Approximate values from a learned model for real and hypothetical materials

With ML-r²SCAN, we obtain for Mo$_{6}$Nb$_{13}$Ti$_{4}$Ta$_{9}$ (space group #166) a plasma frequency ω$_{p}$ of 4.58 eV.